ML-RPBE predicts that an As6 Au5 Ge6 Re1(110) slab (Imma) has a RPBE adsorption energy of HCOO of -0.72 eV.
ML-r2SCAN meta-GGA gives intermetallic Mg₃Pd₄Ga₂ (P3̄m1) an unscreened plasma frequency of 6.70 eV.
ML-r2SCAN meta-GGA predicts that a stack with a mixed oxide of cerium (50%) and tantalum (50%) between amorphous SiO₂ and amorphous HfO₂ (remark: a learned potential made the glass; this method failed a lab check; the HfO2 is largely crystalline) has a ΔVth of -0.438 V.
ML-HSE06 hybrid DFT predicts that Bi3SbS10N4 (Pm) has a predicted band gap Eg of 1.93 eV.
ML-r²SCAN+rVV10 predicts that CsLi₂VSe₄ (cesium lithium vanadium selenide) (I4̄2m) has an electron effective mass m* of 1.71 m0.
ML-r2SCAN meta-GGA predicts that a (011̄2)-oriented surface of Al₃BaN₄ (aluminum barium nitride) (P3m1) has a specific surface energy of 0.81 J/m^2.
ML-r2SCAN meta-GGA gives Na₂GaAlS₄ (sodium gallium aluminum sulfide) (I4̄2m) a r2SCAN electronic dielectric constant of 4.34.
ML-HSE06 hybrid DFT gives Ce2 Fe4 Nd2 O21 Sr2 (Ibam) (remark: 4f levels left out) a predicted band gap Eg of 1.82 eV.
an ML model of a learned potential gives amorphous Ge30Te46S24 a mass density (ρ) of 4.51 g/cc.
ML-r²SCAN+rVV10 predicts that an Al2 Se2 Te1(110) slab (I4₁md) has an IP of 5.66 eV.
ML-GGA-PBEsol gives intermetallic MgAu₄Ga (Cmmm) a G-modulus of 23.3 GPa.
ML-r2SCAN meta-GGA gives Ge3 Na1 O9 Ta1 (R3m) (remark: without LO-TO splitting) a highest optical phonon frequency at Γ of 935 cm⁻¹.
ML-r²SCAN+rVV10 gives ML TiS₃ on a Td-MoTe₂ electrode a rigid work of separation of 0.32 J/m^2.
ML-r²SCAN+rVV10 with HSE06 band edges gives R-3m CdCl2(0001) on C2/c Ta2O5(100) a barrier height for holes going from the film to the substrate of 0.03 eV.
ML-HSE06 hybrid DFT gives a C₁₈H₂₀BeIn₄O₆(011̄) slab (P1̄) (from the bulk band edges) an IP of 6.24 eV.
ML-r2SCAN meta-GGA gives amorphous Se₅₁Ge₃₂S₁₇ (remark: a learned potential made the glass) an ε(0) of 7.5.
ML-r²SCAN+rVV10 with HSE06 band edges gives monolayer SnSe on Co(0001) (remark: this method failed a lab check) an n-type Schottky barrier height of 0.72 eV.
ML-r²SCAN+rVV10 with HSE06 band edges predicts that Fm-3m NaBr(100) on I41/a BaWO4(001) has a barrier height for holes going from the film to the substrate of 1.22 eV.
an ML model of a learned potential predicts that amorphous Sb6Ta15S79 has a mass density (ρ) of 3.31 g/cc.
ML-r2SCAN meta-GGA gives Zr in Co at 500 K a grain-boundary segregation free energy ΔG_seg of -1.00 eV.
an ML model of a dielectric-dependent hybrid+SOC gives a Bi₀.₅La₀.₅ScO₃/La₀.₅Y₀.₅Al₀.₂₅Lu₀.₇₅O₃ heterostructure, (001) orientation, at the in-plane lattice constant of Ba₀.₅Ca₀.₅Sn₀.₇₅Ti₀.₂₅O₃ (remark: this method failed a lab check) a barrier height for electrons going from the first layer to the second layer of 2.37 eV.
ML-r²SCAN+rVV10 predicts that Cl12 Os1 Se2 (Fdd2) has an enthalpy of formation of -0.56 eV per atom.
ML-r2SCAN meta-GGA predicts that Mg2Ni3CuIn2 (P3m1) has an unscreened plasma frequency of 5.59 eV.
ML-r2SCAN meta-GGA gives CsMoF₇ (cesium molybdenum fluoride) (Pa3̄) an enthalpy of formation of -2.86 eV per atom.